Surrogate-model predictions

According to ML-estimated r²SCAN+rVV10, SrTiO3(100) on a Ba3GeO(010) substrate has a W_sep of 1.64 J/m². According to ML-estimated r²SCAN+rVV10, Cu2GeS3(010) on a CdTe(110) substrate has a W_sep of 0.36 J/m². According to ML-estimated r²SCAN+rVV10, Nb(110) on a MgTa2O6(101) substrate (remark: this method failed a lab check: work of separation) has a W_sep of 2.02 J/m². According to ML-estimated r²SCAN+rVV10, Ni3Ge(110) on a Ca2SiO4(100) substrate (remark: this method failed a lab check: work of separation) has a W_sep of 1.58 J/m². At the ML-estimated r²SCAN+rVV10 level, NiSi2(110) on a Lu(10-10) substrate shows a W_sep of 2.97 J/m². According to ML-estimated r²SCAN+rVV10, hexagonal La(0001) on a Tc(0001) substrate has a W_sep of 3.32 J/m². According to ML-estimated r²SCAN+rVV10, ZnGa2O4(111) on a B6P(01-12) substrate has a W_sep of 3.14 J/m². According to ML-estimated r²SCAN+rVV10, TiIr3(100) on a Tm(10-10) substrate has a W_sep of 4.83 J/m². According to ML-estimated r²SCAN+rVV10, Pt2Ge3(100) on a CaAgP(0001) substrate (remark: this method failed a lab check: work of separation) has a W_sep of 1.58 J/m². According to ML-estimated r²SCAN+rVV10, monoclinic ZrO2(110) on a CaCl2(010) substrate has a W_sep of 0.74 J/m². At the ML-estimated r²SCAN+rVV10 level, Pt3Si(10-1) on a Mo5Si3(110) substrate shows a W_sep of 4.15 J/m². According to ML-estimated r²SCAN+rVV10, P4/nmm ThOS(001) on P4/nmm PrOCl(001) has a W_sep of 0.98 J/m². At the ML-estimated r²SCAN+rVV10 level, BaMoO3(100) on a BaZrN2(001) substrate (remark: this method failed a lab check: work of separation) shows a W_sep of 3.42 J/m². At the ML-estimated r²SCAN+rVV10 level, WC(11-20) on a PrH2(111) substrate shows a W_sep of 2.66 J/m². According to ML-estimated r²SCAN+rVV10, Fddd TiSi2(001) on Pna21 BeSiN2(100) (remark: this method failed a lab check: work of separation) has a W_sep of 2.68 J/m². According to ML-estimated r²SCAN+rVV10, AgInSe2(103) on a LiO(0001) substrate has a W_sep of 0.5 J/m².